Machine-learning estimates, not calculations

ML-predicted HSE06 gives a nearest-neighbor pair of Ge replacing a Si atom and Al substituting for Si in β-SiC a binding energy (positive if they attract) (between neutral defects) of -0.05 eV.